Approximate values from a learned model for real and hypothetical materials.

ML-r2SCAN+U run on Fr2PuO3 (space group Cmc21), (110)-oriented surface, from the bulk band edges finished: ionisation energy = 2.71 eV
ML-r²SCAN run on amorphous B35Si10Te29Se26 (remark: a learned potential made the glass) finished: zero-frequency dielectric constant = 10.1
ML-r2SCAN with HSE06's shift run on amorphous Si54Co32Zr14 oxynitride with 10% N (remark: a learned potential made the glass; this method failed a lab check) finished: estimated Tauc-plot optical bandgap = 4.58 eV
ML-r2SCAN+rVV10 run on Cu(100)/Nb3Al2C(100) interface (remark: this method failed a lab check) finished: W_sep = 3.43 J/m²